None of the values below was calculated or measured; each is a machine-learned estimate of what the named method would yield. Some random noise has been added.

In estimated r2SCAN+rVV10, the work of adhesion (energy per area to part the interface into relaxed surfaces, leaving the impurity where the energy is lower) associated with the Cu(001)/FeSi-type CoSi(110) interface after the addition of 12.9 atoms of Cl per square nanometre (remark: this method has passed no lab check, and failed one on pairs that react) is 1.91 J/m2.
At the estimated HSE06 level, the pairwise binding energy for Nb on the Ga sublattice as a nearest neighbour of one Cl atom in place of a host As atom in zinc-blende GaAs (remark: all defects neutral) is about 0.9 eV.
Modelling CaZrO3(001) (orthorhombic perovskite structure) coated with W(110), with a sheet density of 8.7e14 F atoms per cm² at the boundary (remark: not checked against measurements) with estimated r2SCAN, one finds that the relaxed separation work (lower of the values for leaving the impurity on the film or on the substrate) is about 1.7 J/m².
Turning to a pair of adjacent defects in monolayer MoS2 comprising Nb on the Mo sublattice and the Ru adatom, the estimated HSE06 neutral-pair binding energy (positive when the pair is more stable than its separate neutral parts) amounts to 2.03 eV.
In the case of one Co atom in an interstitial position at the NiP/Si(110) interface (remark: an idealized interface), the best-site segregation energy from estimated r2SCAN is -2.0 eV.
